Machine-learning estimates for materials that may not exist (not simulated directly):

We ran ML-r2SCAN meta-GGA on the (110) ZnNi₂ surface (Fd3̄m, No. 227) and found that its mean in-plane tensile surface stress is 1.73 N/m.

When IrRu₇ (P6̄m2, No. 187) is calculated with ML-r2SCAN meta-GGA, the shear-wave speed cs is 3.89 km s⁻¹.